Read every value below as a machine-learned estimate of what the stated method would give, not as a calculation or measurement. Some random noise has been added.

Q: What is the ML-r2SCAN+rVV10 relaxed work of adhesion for the W(110)-on-cubic perovskite-type SrMoO3(110) interface carrying 4.5 atoms/nm² of P (remark: this method has passed no lab check, and failed one on pairs that react)? A: 1.4 J/m².
The binding energy (separated minus paired, all defects neutral) for the first-neighbour pair formed by Au occupying one Ge site and Al on the Si sublattice in SiGe, according to ML-HSE06, is 0.69 eV.
For reference, the ML-r2SCAN interfacial dopant segregation energy for the B-on-Ge substitution located at the Ge(110)/HfSi (FeB type) boundary (remark: an idealized interface) is -1.03 eV.
The ML-HSE06 value of the overall binding energy for a cluster of one Al and two N substituted next to a vacancy in germanium (remark: all defects neutral) is 4.1 eV.
Method: ML-HSE06; property: defect-pair binding energy (all species neutral, positive for attraction); structure: the nearest-neighbour configuration of interstitial W and the Ni_i defect in SiGe, ordered as zinc blende (the real alloy is random); value: 1.1 eV.
Our ML-HSE06 estimate of the neutral-state binding energy for one Pd atom in place of a host Si atom with As at a site normally held by Si as its nearest neighbour in SiGe, ordered as zinc blende (the real alloy is random) is about 1.6 eV.
Method: ML-r2SCAN; property: interface segregation energy (referenced to the dopant inside the semiconductor, negative if the best interface site attracts it); structure: substitutional Al on the Si site at the Si(001) face beneath a layer of Ti (remark: an idealized interface); value: -1.43 eV.
For the Co_i defect at the junction of Ir2Si and SiGe(001) (remark: an idealized interface), the best-site segregation energy (interface minus semiconductor interior) at the ML-r2SCAN level of theory is about -2.1 eV.
The ML-HSE06 prediction for the defect-pair binding energy of a single Ru interstitial paired with Nb at a site normally held by Si at nearest-neighbour distance in SiGe, ordered as zinc blende (the real alloy is random) (remark: all defects neutral) is about 1.7 eV.
The total binding energy (energy released on assembling the neutral cluster from isolated neutral defects) that ML-HSE06 assigns to the vacancy-dopant cluster AsSV in Si is about 4.3 eV.
The interstitial trapping energy that ML-HSE06 assigns to F at an interstitial site added to a vacancy with four Ga on neighbouring lattice sites in Ge (remark: all defects neutral) is 2.96 eV.
For Te on the Si sublattice at the buried interface of PtSi-covered SiGe(110) (remark: an idealized interface), the ML-r2SCAN segregation energy (negative when the best interface site is more stable than a site inside the semiconductor) is -1.9 eV.
